crystal	theory	remark	W_sep [J/m2]
I222 Ag2BaSnSe4(010) on Fm-3m SrO(100)	ML-r2SCAN+rVV10	this method failed a lab check	0.3
La₂SiO₅(10-1) [P2₁/c] on BiVO₄(11-1) [C2/c], fit 2	ML-r2SCAN+rVV10	this method failed a lab check	0.9